Using Cd0.7Hg0.3S? Its ML-estimated band gap is 1.93 electron volts.

If I recall correctly, Cs4(ZrSe5)3 has an ML-estimated E_g of 1.71 eV.